Estimates from a network trained on simulations.

* MgSc2SnN4(010) surface (Pc, no. 7): ML-r²SCAN+rVV10 valence band maximum below the vacuum level 4.47 eV
* BaHgO2(101) surface (Pnma, no. 62): ML-r2SCAN meta-GGA valence band maximum below the vacuum level 4.21 eV
* Ba8Ca8ZnCo7N16(010) surface (P212121, no. 19): ML-r2SCAN meta-GGA valence band maximum below the vacuum level 2.13 eV
* BaHgCeZrO6(1-12) surface (P-1, no. 2): ML-r2SCAN meta-GGA valence band maximum below the vacuum level 5.73 eV